Calculated results with some random noise added

formula & case & theory & remark & result \\
\hline
CuAu-I ordered InGaAs2 & vacancy left by a missing In atom adjacent to substitutional S on the As site, an ordered alloy & approximate HSE06 & - & 0/-1 thermodynamic level below the CBM 0.35 eV \\
zinc-blende SiC & complex of substitutional N on the C sublattice and a C vacancy & approximate HSE06 & - & +3/+2 thermodynamic level below the CBM 1.13 eV \\
α-Al2O3 & carbon at an oxygen site next to nitrogen in place of one oxygen atom & approximate HSE06 & - & +1/0 transition level relative to the CBM (downward) 4.27 eV \\
cubic GaAs & B on the Ga sublattice and a vacancy left by a missing Ga atom on neighbouring sites & approximate HSE06 & B_Ga–v_Ga can rearrange into a lower defect & transition level below conduction band (-1/-2) 0.14 eV \\
bulk 2H-WS2 & O-on-S substitution next to one Re atom in place of a host W atom & approximate HSE06 & at or just beyond a band edge in HSE06 & charge transition level (0/-1) below the conduction band minimum 0.42 eV \\
monoclinic HfO2 & substitutional strontium on the hafnium sublattice beside nitrogen substituting for oxygen & approximate HSE06 & N_O–Sr_Hf(0) has rearranged away from the named sites; the host may rearrange around N_O–Sr_Hf(0) & transition level below conduction band (0/-1) 3.7 eV \\
hexagonal GeO2 & Y_Ge-V_O pair & approximate HSE06 & the host may rearrange around Y_Ge–v_O(-1) & transition level below conduction band (+1/-1) 2.06 eV \\
monoclinic ZrO2 & Cl atom occupying an O site next to an O vacancy & approximate HSE06 & - & +2/+1 thermodynamic level below the CBM 0.53 eV \\